Formula & Functional & Interfacial energy [J/m2] \\
\hline
film of Co on 3C-SiC(110) & ML-r²SCAN & 2.8 \\
film of CuAl$_2$ on Ge(111) & ML-r²SCAN & 0.8 \\
film of Ti$_3$Rh$_5$ on ZnTe(001) & ML-r²SCAN & 1.0 \\
film of Ni$_3$Si on Ga$_2$AsP(001) & ML-r²SCAN & 1.2 \\
film of PdSn on AlGaN$_2$(0001) & ML-r²SCAN & 1.7 \\
film of Mo$_3$S$_4$ on BP(001) & ML-r²SCAN & 1.1 \\
film of MgEr on CdZnTe$_2$(001) & ML-r²SCAN & -1.1 \\
film of Cu on Ge(001) & ML-r²SCAN & 1.0 \\
Zr3In on AlN(0001) & ML-r²SCAN & 1.1 \\
film of Rh$_2$Sb on AlGaN$_2$(000-1) & ML-r²SCAN & 2.1 \\
film of Os on CdTe(001) & ML-r²SCAN & 2.1 \\
film of TaAl$_3$ on 3C-SiC(001) & ML-r²SCAN & 2.4 \\